Y₄ScZnAsAu₄ in P6̄2m, #189 by ML-DFT (r2SCAN) -> elastic stiffness constant C12 79 GPa
Cr6Ni3PdPt28W2 in R3m by ML-DFT (r2SCAN) -> elastic stiffness constant C44 89.5 GPa
Pd₉AcK₂ in R3̄m, #166 by ML-DFT (r2SCAN) -> atomic volume 19.2 A^3/atom
Mo₂Au₅Ca₅ in Pmmm, #47 by ML-DFT (r2SCAN) -> ε2^inter(1.5 eV) 20.9